ML estimates.

formula  method  remark  result
GaAs0.9375P0.0625/Al0.1875Ga0.8125As on GaSb(110)  ML-HSE06 + spin-orbit coupling  this method failed a lab check  valence-band offset (GaAs0.9375P0.0625 minus Al0.1875Ga0.8125As) 0.09 eV
AlxGa1−xP (x = 0.25)–Al0.25Ga0.75As0.875Sb0.125 heterointerface on a (110) GaAs substrate  ML-HSE06 + spin-orbit coupling  this method failed a lab check  valence-band offset (Al0.25Ga0.75P minus Al0.25Ga0.75As0.875Sb0.125) -0.59 eV
InAs1−xSbx (x = 0.1875)–In0.75Ga0.25As0.375P0.625 heterointerface on a (001) In0.0625Al0.9375Sb substrate  ML-HSE06 + spin-orbit coupling  this method failed a lab check  valence-band offset (InAs0.8125Sb0.1875 minus In0.75Ga0.25As0.375P0.625) 0.13 eV
Al0.125Ga0.875As0.5625P0.4375–Si1−xGex (x = 0.75) heterointerface on a (001) AlAs substrate  ML-HSE06 + spin-orbit coupling  this method failed a lab check  valence-band offset (Al0.125Ga0.875As0.5625P0.4375 minus Si0.25Ge0.75) -0.57 eV
MgS/Si0.25Ge0.75 on ZnSe(001)  ML-HSE06 + spin-orbit coupling  this method failed a lab check  valence-band offset (MgS minus Si0.25Ge0.75) -2.46 eV
ZnSe1−xTex (x = 0.5625)–InxAl1−xP (x = 0.9375) heterointerface on a (001) InP substrate  ML-HSE06 + spin-orbit coupling  this method failed a lab check  valence-band offset (ZnSe0.4375Te0.5625 minus In0.9375Al0.0625P) 0.19 eV
In0.5Ga0.5Sb/InSb on AlAs0.125P0.875(001)  ML-HSE06 + spin-orbit coupling  this method failed a lab check  valence-band offset (In0.5Ga0.5Sb minus InSb) -0.07 eV
In0.5Ga0.5As0.9375Sb0.0625–Hg0.125Cd0.8125Mg0.0625S0.9375Se0.0625 heterointerface on a (001) InP substrate  ML-HSE06 + spin-orbit coupling  this method failed a lab check  valence-band offset (In0.5Ga0.5As0.9375Sb0.0625 minus Hg0.125Cd0.8125Mg0.0625S0.9375Se0.0625) 1.30 eV
GaAs0.5Sb0.5/CdS0.9375Te0.0625 on InP(001)  ML-HSE06 + spin-orbit coupling  this method failed a lab check  valence-band offset (GaAs0.5Sb0.5 minus CdS0.9375Te0.0625) 1.46 eV
GaSb/CdTe on CdTe(110)  ML-HSE06 + spin-orbit coupling  this method failed a lab check  valence-band offset (GaSb minus CdTe) 0.84 eV
InxAl1−xP (x = 0.3125)–ZnS1−xTex (x = 0.1875) heterointerface on a (110) GaAs substrate  ML-HSE06 + spin-orbit coupling  this method failed a lab check  valence-band offset (In0.3125Al0.6875P minus ZnS0.8125Te0.1875) 0.11 eV
InxGa1−xAs (x = 0.8125)–In0.5625Al0.4375As0.875Sb0.125 heterointerface on a (001) InP substrate  ML-HSE06 + spin-orbit coupling  this method failed a lab check  valence-band offset (In0.8125Ga0.1875As minus In0.5625Al0.4375As0.875Sb0.125) 0.10 eV
AlxGa1−xP (x = 0.8125)–InxAl1−xP (x = 0.125) heterointerface on a (001) InP substrate  ML-HSE06 + spin-orbit coupling  this method failed a lab check  valence-band offset (Al0.8125Ga0.1875P minus In0.125Al0.875P) 0.09 eV
Hg0.125Zn0.875S0.3125Se0.6875–AlAs heterointerface on a (001) GaAs substrate  ML-HSE06 + spin-orbit coupling  this method failed a lab check  valence-band offset (Hg0.125Zn0.875S0.3125Se0.6875 minus AlAs) -0.44 eV
Si1−xGex (x = 0.25)–Si heterointerface on a (110) Ge substrate  ML-HSE06 + spin-orbit coupling  this method failed a lab check  valence-band offset (Si0.75Ge0.25 minus Si) 0.13 eV
InxAl1−xSb (x = 0.25)–AlxGa1−xSb (x = 0.3125) heterointerface on a (001) InAs substrate  ML-HSE06 + spin-orbit coupling  this method failed a lab check  valence-band offset (In0.25Al0.75Sb minus Al0.3125Ga0.6875Sb) -0.11 eV
Zn0.6875Cd0.3125Se/Zn0.5625Mg0.4375Se on Zn0.875Cd0.125Se(001)  ML-HSE06 + spin-orbit coupling  this method failed a lab check  valence-band offset (Zn0.6875Cd0.3125Se minus Zn0.5625Mg0.4375Se) 0.42 eV
Al0.5Ga0.5Sb/Al0.6875Ga0.3125As0.625Sb0.375 on GaAs0.25Sb0.75(110)  ML-HSE06 + spin-orbit coupling  this method failed a lab check  valence-band offset (Al0.5Ga0.5Sb minus Al0.6875Ga0.3125As0.625Sb0.375) 0.50 eV
InxGa1−xAs (x = 0.375)–InxGa1−xP (x = 0.4375) heterointerface on a (001) Al0.875Ga0.125As substrate  ML-HSE06 + spin-orbit coupling  this method failed a lab check  valence-band offset (In0.375Ga0.625As minus In0.4375Ga0.5625P) 0.60 eV
CdTe–Cd0.5625Mg0.4375Se0.3125Te0.6875 heterointerface on a (110) CdTe substrate  ML-HSE06 + spin-orbit coupling  this method failed a lab check  valence-band offset (CdTe minus Cd0.5625Mg0.4375Se0.3125Te0.6875) 0.35 eV
Zn0.625Cd0.375Se/AlAs0.125Sb0.875 on InP(110)  ML-HSE06 + spin-orbit coupling  this method failed a lab check  valence-band offset (Zn0.625Cd0.375Se minus AlAs0.125Sb0.875) -1.41 eV
Hg0.3125Zn0.4375Cd0.25Se0.625Te0.375–AlSb heterointerface on a (001) GaSb substrate  ML-HSE06 + spin-orbit coupling  this method failed a lab check  valence-band offset (Hg0.3125Zn0.4375Cd0.25Se0.625Te0.375 minus AlSb) -0.48 eV
In0.0625Al0.625Ga0.3125As0.875Sb0.125/In0.3125Al0.6875As on GaAs(001)  ML-HSE06 + spin-orbit coupling  this method failed a lab check  valence-band offset (In0.0625Al0.625Ga0.3125As0.875Sb0.125 minus In0.3125Al0.6875As) 0.19 eV
In0.4375Al0.375Ga0.1875As–Cd0.25Mg0.75S0.3125Se0.6875 heterointerface on a (001) InP substrate  ML-HSE06 + spin-orbit coupling  this method failed a lab check  valence-band offset (In0.4375Al0.375Ga0.1875As minus Cd0.25Mg0.75S0.3125Se0.6875) 1.49 eV
In0.3125Al0.6875P/Al0.625Ga0.375As0.625P0.375 on AlAs0.6875P0.3125(001)  ML-HSE06 + spin-orbit coupling  this method failed a lab check  valence-band offset (In0.3125Al0.6875P minus Al0.625Ga0.375As0.625P0.375) -0.35 eV
InxAl1−xP (x = 0.6875)–MgSe heterointerface on a (001) InP substrate  ML-HSE06 + spin-orbit coupling  this method failed a lab check  valence-band offset (In0.6875Al0.3125P minus MgSe) 1.32 eV
AlxGa1−xAs (x = 0.0625)–InxAl1−xP (x = 0.375) heterointerface on a (001) GaAs substrate  ML-HSE06 + spin-orbit coupling  this method failed a lab check  valence-band offset (Al0.0625Ga0.9375As minus In0.375Al0.625P) 0.77 eV
InxAl1−xAs (x = 0.5)–InxGa1−xAs (x = 0.1875) heterointerface on a (001) GaAs0.5625Sb0.4375 substrate  ML-HSE06 + spin-orbit coupling  this method failed a lab check  valence-band offset (In0.5Al0.5As minus In0.1875Ga0.8125As) -0.35 eV
In0.0625Al0.9375Sb/In0.1875Al0.3125Ga0.5As0.375Sb0.625 on InAs(001)  ML-HSE06 + spin-orbit coupling  this method failed a lab check  valence-band offset (In0.0625Al0.9375Sb minus In0.1875Al0.3125Ga0.5As0.375Sb0.625) -0.07 eV
MgS–In0.1875Al0.5625Ga0.25As heterointerface on a (001) GaAs substrate  ML-HSE06 + spin-orbit coupling  this method failed a lab check  valence-band offset (MgS minus In0.1875Al0.5625Ga0.25As) -2.35 eV
Al0.625Ga0.375As0.5Sb0.5–AlAs1−xSbx (x = 0.5625) heterointerface on a (001) GaSb substrate  ML-HSE06 + spin-orbit coupling  this method failed a lab check  valence-band offset (Al0.625Ga0.375As0.5Sb0.5 minus AlAs0.4375Sb0.5625) 0.17 eV
Ge0.875Sn0.125/Si0.3125Ge0.6875 on Ge(110)  ML-HSE06 + spin-orbit coupling  this method failed a lab check  valence-band offset (Ge0.875Sn0.125 minus Si0.3125Ge0.6875) 0.47 eV